Estimated by a model fitted to DFT

α-CaF2, complex of La in place of one Ca atom and a Li_i interstitial
functional: estimated HSE06
remark: shallow levels aren't counted
0/-1 charge-state transition energy above the VBM: 9.38 eV

polar orthorhombic HfO2, Lu_Hf-V_Hf complex
functional: ML-estimated HSE06
remark: shallow levels aren't counted
transition level above valence band (-1/-2): 1.87 eV